| crystal | symmetry | functional | interband part of Im ε(ω) at a photon energy of 1.25 eV |
|---|---|---|---|
| HfZrRu | Pnma, #62 | ML-r2SCAN | 26.2 |
| HoAu2Si2 | I4/mmm, #139 | ML-r2SCAN | 23.5 |
| Mg3Zr9C2N10 | P31m, #157 | ML-r2SCAN | 4.69 |
| AuSr6Se3N2 | C2/m, #12 | ML-r2SCAN+rVV10 | 1.81 |